# Approximate values from a learned model

Compound & Space group & Theory & G [GPa] \\
\hline
BaZn2Hg2O4 & P4/nmm & ML-DFT (PBEsol) & 22 \\